Surrogate-model predictions

I4_1/amd TaBO4(110)/Pnma Sr2Si(100) junction
functional: surrogate r²SCAN+rVV10
work of separation (WoS): 0.95 J/m^2

Fm-3m Pt(110)/I-42d CuAlTe2(110) junction
functional: surrogate r²SCAN+rVV10
remark: this method failed a lab check: work of separation
work of separation (WoS): 2.54 J/m^2

R-3c Ti2O3(11-20)/I4/mcm Zr2Ni(101) junction
functional: surrogate r²SCAN+rVV10
work of separation (WoS): 2.63 J/m^2

Fd-3m NdMg2(100) on Im-3m Mo(110)
functional: surrogate r²SCAN+rVV10
work of separation (WoS): 2.85 J/m^2